Formula, Symmetry, System, Functional, Remark, Result
UCo2Si2, I4/mmm, (101) surface, ML-r2SCAN, -, tensile surface stress τ averaged over in-plane directions 0.55 N/m
MnCuSbS4, "Imma, no. 74", -, ML-r2SCAN, -, √⟨v_F²⟩ 3.07 ×10⁵ m/s
AlSnZr2, "P4/mmm, no. 123", -, ML-r2SCAN, -, average interband ε₂ between 800 and 2500 nm 24.9
NaPuF5, C2/c, -, ML-r2SCAN shifted to the HSE06 gap, -, estimated E_onset − Eg 0.362 eV
cubic GaSb(110)/orthorhombic GeSe(100) stack, -, -, ML-r2SCAN+rVV10, -, dipole potential step across the interface 0.00 eV
AgTi3Sc4, "P4/mmm, no. 123", -, ML-r2SCAN, -, imaginary part of the dielectric constant due to interband transitions at 1.5 eV 23.5
Ba5AlPd2, Pbam, -, ML-r2SCAN, -, DOS at EF 0.70 per eV per atom
ScPd2In4, P4/mmm, -, ML-r2SCAN, -, C33 129 GPa
Na4ZnP2, R-3m, -, ML-r2SCAN with spin–orbit coupling, -, linear spin-splitting coefficient of the conduction band 0.0000 eV Å
GaScSr2O5, "Cmc21, no. 36", -, ML-r2SCAN, -, maximum longitudinal piezoelectric stress coefficient 0.63 C/m²
Ca5Ir2La4, "P2/m, no. 10", -, ML-r2SCAN, -, bulk resistivity times mean free path along the axis where the product is largest 36.4 ×10⁻¹⁶ Ω m²
SnGa4S4, "Pa-3, no. 205", -, ML-r2SCAN with spin–orbit coupling, -, spin-splitting energy ΔE (CB) 0.0 meV
Si5H6Pt5Br2O4, "R3, no. 146", -, ML-r2SCAN with spin–orbit coupling, -, spin-splitting energy ΔE (CB) 22.6 meV
CdAgZr2, "P4/mmm, no. 123", -, ML-r2SCAN, -, Im(ε) at 633 nm 13.8
Sb11H10Cl2CuIN2S2, "P-1, no. 2", -, ML-HSE06, -, estimated min. direct gap (incl. SOC) 1.20 eV
Si2BeS3, "P3m1, no. 156", -, ML-r2SCAN+rVV10 and r2SCAN, -, electron polaron effective mass 0.51 m₀
In7AlO12, P1, -, ML-r2SCAN with spin–orbit coupling, -, linear spin-splitting coefficient for holes 0.0667 eV Å
SnEu2La2AtI8N, "C2/m, no. 12", -, ML-r2SCAN+rVV10, -, zone-center wavenumber νLO of the highest longitudinal mode 448 cm-1
InPt2La2Si3, "P3, no. 143", -, ML-r2SCAN, -, absorption cross section per unit volume of a small sphere in water from 400 to 700 nm 14.6 μm²/μm³
RuCa2N3, "Cmce, no. 64", -, ML-r2SCAN, -, largest principal value of ωp 2.55 eV
Ga3Bi10Te3, "P-62m, no. 189", -, ML-r2SCAN, -, estimated band-gap energy (incl. SOC) 0.00 eV
Rb2FrB3H12, "P-1, no. 2", -, ML-r2SCAN, -, dimensionless Fröhlich hole–phonon coupling constant 14.3
Ag2Cu2Mn4N, "I4/mmm, no. 139", -, ML-r2SCAN, -, magnetization 0.003 T
TiAl4Pr4SrO15, "Cmmm, no. 65", -, ML-HSE06, 4f levels left out, estimated band-gap energy (incl. SOC) 4.28 eV
Y6As2InSe3, "C2/m, no. 12", -, ML-r2SCAN+rVV10, -, density of states at the Fermi level 0.290 per eV per atom
ZnCo2Ti, "Fm-3m, no. 225", -, ML-r2SCAN, -, imaginary part of the dielectric constant due to interband transitions at 1.25 eV 26.9
NbAg2Ge2, "P4/mbm, no. 127", -, ML-r2SCAN, -, resistivity–mean free path product (ρλ) 20.8 ×10⁻¹⁶ Ω m²
NaK2PO4, "P21/m, no. 11", -, ML-r2SCAN with spin–orbit coupling, -, r2SCAN+SOC band gap 5.17 eV
ZrNa4O4, "P-1, no. 2", -, ML-r2SCAN, -, C44 28.6 GPa
"junction between In0.5625Al0.25Ga0.1875As and ZnTe, coherently strained to (001)-oriented ZnTe", -, -, ML-HSE06 with spin–orbit coupling, -, estimated Eg(In0.5625Al0.25Ga0.1875As) 0.66 eV
HfZnCu2S4, "I-42m, no. 121", -, ML-r2SCAN with spin–orbit coupling, -, r2SCAN+SOC band gap 1.45 eV
Ga3Ba3SbSi2O14, "P321, no. 150", -, ML-r2SCAN, -, F_vib(298 K) 43 meV per atom